Machine-learning estimates, not calculations

formula & functional & remark & ideal work of separation [J m⁻²] \\
\hline
Co2MnSi (110) on a CaP (10-10) substrate & estimated r²SCAN+rVV10 & this method failed a lab check: work of separation & 2.17 \\
GeSe (100) on a BaS (100) substrate & estimated r²SCAN+rVV10 & - & 0.51 \\
AuZn (110) on an YH2 (111) substrate & estimated r²SCAN+rVV10 & - & 1.99 \\
bcc W (110) on a Nb5Se4 (110) substrate & estimated r²SCAN+rVV10 & - & 2.5 \\
HfMo2 (100) on a Hf2Si (101) substrate & estimated r²SCAN+rVV10 & - & 4.35 \\
Ni3P (110) on an Ag (110) substrate & estimated r²SCAN+rVV10 & - & 1.96 \\
CuAl (10-1) on a WSi2 (101) substrate & estimated r²SCAN+rVV10 & - & 2.93 \\
I4/mmm La2O2Te(103) on R-3m KLaS2(10-14) & estimated r²SCAN+rVV10 & - & 0.95 \\